# A fitted model's guesses for materials that may not exist

According to ML-r²SCAN+rVV10, BaSrNiZn in I-42d has an estimated VBM–CBM gap of 0.00 eV.

At the ML-DFT (r2SCAN) level, Y16CoW7O48 in P1 shows an electron effective mass m* of 18.5 m_0.

According to ML-r²SCAN0, Th2COTe in I-4m2 (remark: without LO-TO splitting) has a highest optical phonon frequency at Γ of 553 1/cm.

At the ML-r²SCAN+rVV10 level, the (110) surface plane of Mg2BeSeS2 in Cmc21 (from the bulk band edges) shows a VBM depth below vacuum of 6.62 eV.

According to ML-DFT (r2SCAN), SrSnSi3O9 in P-6c2 (at 300 K) has an isotope-pure lattice thermal conductivity (LTC) of 3.6 W m⁻¹ K⁻¹.

At the ML-r²SCAN+rVV10 level, amorphous Al50Ba33Fe9In8 oxynitride with 36% N (remark: a learned potential made the glass) shows an energy of formation ΔEf of -2.28 eV atom⁻¹.

At the ML-r²SCAN+rVV10 level, Zr2Si(101) grown on HfO2(011) [Pbca] (remark: this method failed a lab check) shows a W_sep of 2.12 J m⁻².

According to ML-hybrid DFT (HSE06), interstitial Cl (Cl_i) in K2SCl6 in P4/mnc (remark: further charges may be stable) has a (0/+) CTL above the VBM of 1.72 eV.

According to ML-r²SCAN+rVV10, Ba3Sb2Se8 in R-3m has a shear elastic modulus of 11.8 GPa.

At the ML-r²SCAN+rVV10 with HSE06 band edges level, O on Te's site in CsNaTe in P4/nmm (remark: further charges may be stable) shows a (−/0) CTL above the VBM of 3.11 eV.

At the ML-r²SCAN+rVV10 with HSE06 band edges level, SiGe(110) with a PrMg2(111) overlayer (remark: this method failed a lab check; 4f levels left out) shows a barrier height ΦBn of 0.67 eV.

At the ML-DFT (r2SCAN) level, the (101) surface of CaYCu2O4 in I4/mmm shows a surface energy γ of 1.04 J m⁻².

At the ML-r²SCAN+rVV10 level, Cs5CuAs2 in P63/mmc (remark: without LO-TO splitting) shows a highest optical phonon frequency at Γ of 250 1/cm.

According to ML-r²SCAN with HSE06's shift, Si–As–Sb–Se glass (6 at.% Si, 28 at.% As, 16 at.% Sb and 50 at.% Se) (remark: a learned potential made the glass; this method failed a lab check) has an estimated band gap energy by the Tauc method of 1.39 eV.

At the ML-DFT (r2SCAN) level, the (011) surface plane of BaMgO2 in Pnma shows a VBM depth below vacuum of 3.40 eV.

According to ML-DFT (r2SCAN), SbV3O10 in P4 has a bulk modulus B0 of 47.3 GPa.